Machine-learning estimates, not calculations

| crystal | method | remark | work of separation W$_{sep}$ [J m-2] |
|---|---|---|---|
| TiAlN$_{2}$(110) [rock salt (100)]/Ag(111) interface | estimated r²SCAN+rVV10 | - | 1.26 |
| LaRu$_{2}$(111)/NbSe$_{2}$(0001) interface | estimated r²SCAN+rVV10 | - | 2.09 |
| Ir$_{3}$Ge$_{7}$(100)/SrTiO$_{3}$(100) interface | estimated r²SCAN+rVV10 | this method failed a lab check: work of separation | 0.98 |
| WB(001)/NaI(110) interface | estimated r²SCAN+rVV10 | this method failed a lab check: work of separation | 0.56 |